# Machine-learning estimates (not first-principles results)

ML-r2SCAN+rVV10 gives Cs2PbGeCl6 (Immm) a hole mass of 0.168 m_e.

ML-HSE06 predicts that Y3Fe5SnO14 (P321) has an electronic permittivity of 4.33.

ML-r2SCAN with HSE06 band edges predicts that Te incorporated on the Zr sublattice in ZrW2O8 (P2_13) (at the allowed chemical potentials that minimize its formation energy) (remark: further charges may be stable) has a formation energy with Fermi level in mid gap of 0.70 eV.

ML-r2SCAN+rVV10 predicts that SiIrS4 (Pmm2) has a predicted band gap of 0.00 eV.